Compound	Functional	Valence offset (film less substrate) [eV]
tetragonal AlGaAs<sub>2</sub>(112) [zincblende (110)] on top of cubic CaSe(100)	ML-r²SCAN+rVV10 with HSE06 band edges	0.68